Crystal & Symmetry & Functional & Eb (electron polaron) [meV] \\
\hline
apatite-type barium bromophosphate & - & ML-r2SCAN & 143 \\
Ba₄Ge₃O₁₀ & C2, #5 & ML-r2SCAN+rVV10 and r2SCAN & 126 \\